Learned estimates of DFT results for real and hypothetical materials (not calculations)

Calculations on Zn₂Rb₅FrO₅ (space group Cm) with ML-r²SCAN yield a bulk elastic modulus of 30.9 GPa.
Calculations on Pb₂V₅Se₂O₂₀ (space group P2/c) with ML-r²SCAN+U and HSE06 yield an ion-clamped dielectric constant of 4.16.
With ML-r²SCAN, we obtain for Dy₂NaRbO₄ (space group R3̄m) a G of 52 GPa.
Calculations on the (211) surface of CuBC4N4 (space group P-43m) with ML-r²SCAN yield a surface formation energy of 0.32 J m-2.
Calculations on ScKGeO₄ (space group Pnma) with ML-r²SCAN yield a CBM effective mass of 0.57 mₑ.
Calculations on KZn2Cd4AgAu6 (space group C2/m) with ML-r²SCAN yield an ωp of 5.69 eV.
Calculations on Na3SrHfN3 (space group P-1) with ML-r²SCAN yield a predicted bandgap energy of 1.49 eV.
Calculations on amorphous As44Ge18Sb25Te13 with an ML model of a learned potential yield a mass density (ρ) of 5.37 g/cc.
With ML-r²SCAN, we obtain for Pd₆IrGe (space group Fm3̄m) a ΔHf of -0.05 eV per atom.
Calculations on Sm(SH)2Cl (space group P-1) with ML-r²SCAN yield an ion-clamped dielectric constant of 4.03.
Calculations on a dilute Nb solute in Fe (space group Fm3̄m) with ML-r²SCAN yield a solution energy referenced to the solute's elemental chemical potential of 0.20 eV.
Calculations on Ni₇MgO₈ (space group P3m1) with ML-r²SCAN yield an ion-clamped dielectric constant of 5.32.